# Learned estimates of DFT results for materials that may not exist (not calculations)

We ran ML-DFT-r2SCAN on an Ag₃Ti gate electrode on a-HfO₂ (remark: a learned potential made the glass) and found that its work per unit area to separate the interface without relaxation is 1.75 J m⁻².